Machine-learning estimates, not calculations

At the ML-r²SCAN+rVV10 level, a P6_3/mmc Ti3AlC2(0001)/Pm-3m ScRh3(111) stack shows a work of separation of 4.7 J/m^2.
According to ML-r²SCAN+rVV10, a P4_2/n Hf3Ge(100)/Fm-3m CaO(100) stack (remark: this method failed a lab check: work of separation) has a work of separation of 1.2 J/m^2.
At the ML-r²SCAN+rVV10 level, Cmcm TaB(010) on Pnma SrSnO3(001) (remark: this method failed a lab check: work of separation) shows a work of separation of 3.7 J/m^2.
At the ML-r²SCAN+rVV10 level, a Fm-3m Pd(100)/P6_322 BaAl2O4(0001) stack (remark: this method failed a lab check: work of separation) shows a work of separation of 1.3 J/m^2.
According to ML-r²SCAN+rVV10, a P2_1/c LaVO4(001)/P4_12_12 TeO2(110) stack has a work of separation of 0.7 J/m^2.
According to ML-r²SCAN+rVV10, a Pm-3m HoTl(110)/P4_2/mnm ZnF2(110) stack (remark: this method failed a lab check: work of separation) has a work of separation of 1.7 J/m^2.
According to ML-r²SCAN+rVV10, P63/mmc Mo2GaC(0001) on Cmcm ZrSi(111) has a work of separation of 4.4 J/m^2.
According to ML-r²SCAN+rVV10, a P6_3/mmc NbSe2(0001)/I-42d CuAlTe2(001) stack (remark: this method failed a lab check: work of separation) has a work of separation of 0.2 J/m^2.